Formula  Space group  Case  Functional  C adsorption energy (RPBE) [eV]
Sn2Ru3Nb3  R32, rhombohedral  (10-11) surface  ML-RPBE  1.7